Surrogate-model predictions

Compound; Symmetry; System; Functional; Result
diamond cubic silicon; Fd-3m; Sb–Na complex (Sb_Si–Na_i); ML-HSE06; binding energy (positive if they attract) (Fermi level at mid-gap) -0.39 eV
alpha-Al2O3; R-3c; In on Al's site next to La on Al's site; estimated HSE06; binding energy (positive if they attract) (In_Al(0) + La_Al(0) → In_Al–La_Al(0)) 0.12 eV
4H-silicon carbide; -; P–S complex (P_Si–S_Si); ML-predicted HSE06; binding energy (positive if they attract) (P_Si(+1) + S_Si(+1) → P_Si–S_Si(+2)) -0.28 eV
wurtzite gallium nitride; -; Sn–W complex (Sn_Ga–W_Ga); surrogate HSE06; binding energy (positive if they attract) (Sn_Ga(+1) + W_Ga(+1) → Sn_Ga–W_Ga(+2)) -0.35 eV